Machine-learning estimates, not calculations

LaAlO3 (space group R-3c), interstitial As atoms in charge state +3, rhombohedral
functional: ML-predicted r2SCAN
kinetic barrier to long-range diffusion: 1.94 eV

ZrSiO4, +3 state of In on interstitial sites, zircon-type
functional: ML-estimated r2SCAN
long-range migration barrier: 0.39 eV

Al2O3, Cu_Al-V_Al pair carrying total charge -5, corundum
functional: ML-estimated r2SCAN
energy barrier for diffusion (excluding formation): 2.26 eV

AlN, interstitial As [+3], wurtzite
functional: surrogate HSE06
energy barrier for diffusion (excluding formation): 1.64 eV

AlAs, interstitial I [+1], zinc-blende
functional: ML-estimated r2SCAN
migration barrier: 1.38 eV

NiSi2 (space group Fm-3m), substitutional Sn on the Si sublattice diffusing with a Si vacancy, fluorite-type
functional: estimated r2SCAN
migration barrier: 1.79 eV

SiC (space group F-43m), O migration by the vacancy mechanism, 3C, on Si's site, paired with a vacancy of Si, charge -2
functional: ML-predicted HSE06
migration barrier: 6.06 eV

CdTe (space group F-43m), +2 state of the Ta interstitial, zinc-blende
functional: estimated r2SCAN
migration enthalpy: 1.31 eV

zinc-blende GaP, interstitial Pd atom, q = +2
functional: ML-HSE06
kinetic barrier to long-range diffusion: 0.86 eV

Si2N2O (space group Cmc21), C atom at an interstitial site in the -2 charge state, orthorhombic
functional: ML-r2SCAN
migration enthalpy: 2.16 eV

Ga2O3 (space group C2/m), interstitial Pd atoms in the +2 charge state, β-phase
functional: surrogate r2SCAN
hopping barrier for long-range diffusion: 0.84 eV

TiO2 (space group P42/mnm), vacancy-assisted Y on Ti sites (with V_Ti) [-5], rutile
functional: ML-estimated r2SCAN
migration barrier: 1.95 eV

Cu2O, Ar on interstitial sites [0], cuprite
functional: ML-HSE06
migration barrier: 0.26 eV

Ge (space group Fd-3m), Au interstitial in charge state +1, diamond-cubic
functional: ML-r2SCAN
migration energy: 0.2 eV

SnO, Pt interstitial with charge +2, tetragonal
functional: ML-HSE06
energy barrier for diffusion (excluding formation): 1.18 eV

rock-salt TiN, substitutional Mn on the N sublattice diffusing with a N vacancy
functional: ML-r2SCAN
diffusion barrier: 3.7 eV